Compound	Symmetry	Case	Functional	Remark	Result
SnHgK₂	Cmcm	-	ML-r²SCAN	-	hole effective mass 0.8 mₑ
Ag(001)/TiC(001) (rock salt type) interface	-	-	ML-r2SCAN+rVV10	this method failed a lab check	ideal work of separation 1.7 J/m²
1L GeS/Fe(110)	-	-	ML-r2SCAN+rVV10 with HSE06 band edges	this method failed a lab check	electron Schottky barrier 1.1 eV
RhPdTe₄	P2/m	-	ML-r2SCAN+rVV10	-	bulk modulus B0 60 GPa
CuPd₂Ni	P4/mmm	-	ML-r²SCAN	-	plasma energy ħω_p 5.9 eV
Sn₄AuRb₃	Pmmn	-	ML-r²SCAN	-	ion-clamped dielectric constant 9
Pt₃ZnO₇	Pmn2₁	-	ML-r²SCAN	-	bulk modulus B0 132 GPa
Nb₃S₄(112̄0) [P6₃/m]/MoTe₂(0001) [P6₃/mmc] junction, fit 2	-	-	ML-r2SCAN+rVV10	this method failed a lab check	ideal work of separation 0.4 J/m²
KAgZrS3	Cmcm	temperature: 300	ML-r2SCAN+rVV10	-	Tr(κL)/3 of the isotopically pure material at 300 K (BTE, r2SCAN functional) 1.6 W/(m·K)
Ga₃Co₄Ge	I4/mmm	-	ML-r²SCAN	-	plasma energy ħω_p 5.1 eV
Ni3Si on 6H-SiC(0001)	-	-	ML-r2SCAN with HSE06 band edges	this method failed a lab check	electron Schottky barrier 1.3 eV
Pt	Fm-3m	dilute Sb solute	ML-r²SCAN	-	ΔH_sol (elemental solute reference) -0.6 eV
(0001)-oriented W₂Ni₃Zr surface	P3̄	-	an ML model of the study of adsorption in HSE06 (starting from r2SCAN's structures)	-	OH adsorption energy (HSE06) -1.5 eV
Fd-3m La2Hf2O7(110) on P63/mmc MoTe2(0001)	-	-	ML-r2SCAN+rVV10 with HSE06 band edges	-	valence-band edge of La₂Hf₂O₇ above that of MoTe₂ -1.6 eV
Sr2Al2Ag2P	C2/m	-	ML-r²SCAN	-	electron-phonon resistivity at 300 K 36 micro-ohm cm
Ga₀.₂₅In₀.₇₅As/In₀.₃₇₅Al₀.₂₅Ga₀.₃₇₅P₀.₇₅Sb₀.₂₅ heterojunction (substrate: GaAs₀.₃₁₂₅Sb₀.₆₈₇₅(001))	-	-	ML-HSE06 with spin–orbit coupling	this method failed a lab check	conduction-band edge of In₀.₃₇₅Al₀.₂₅Ga₀.₃₇₅P₀.₇₅Sb₀.₂₅ above that of In₀.₇₅Ga₀.₂₅As 0.8 eV
1L ZrNCl/RhTe₂	-	-	ML-r2SCAN+rVV10 with HSE06 band edges	this method failed a lab check	electron Schottky barrier 0.5 eV
Sb₂Te₃(0001) [R3̄m] covered by PbI₂(0001) [P6₃mc] [4H polytype]	-	-	ML-r2SCAN+rVV10 with HSE06 band edges	-	valence-band edge of PbI₂ above that of Sb₂Te₃ -1.8 eV
largely disordered BaTi in contact with a-Al₂O₃, interfacial oxygen 7 nm⁻²	-	-	ML-r²SCAN	a learned potential made the glass	rigid work of separation 2.4 J/m²
WCuGa₃Mn₃La₃	P2/c	-	ML-r²SCAN	-	modulus of elasticity in shear 35 GPa
CrSi₃ in contact with a-ZrO₂	-	-	ML-r²SCAN	a learned potential made the glass; this method failed a lab check	effective work function 3.9 eV
Al₃PtBa	I4mm	-	ML-r²SCAN	-	bulk modulus B0 69 GPa
SrIBr	P1̄	-	ML-r2SCAN+rVV10	-	average electron effective mass 0.6 mₑ
Nb₃₂BeMg₁₅O₉₆	C2	-	ML-PBEsol+U	-	static dielectric constant 25